According to ML-HSE06+SOC, a MgS₀.₄₃₇₅Se₀.₃₁₂₅Te₀.₂₅/AlAsSb (Sb content 56.25%) heterostructure on In₀.₇₅Al₀.₂₅As(001) (remark: this method failed a lab check) has a hole barrier from the first layer into the second of -1.5 eV.
At the ML-HSE06+SOC level, an InAsP (P content 50%)/InGaAs (In content 50%) heterostructure on InP(001) (remark: this method failed a lab check) shows a hole barrier from the first layer into the second of -0.1 eV.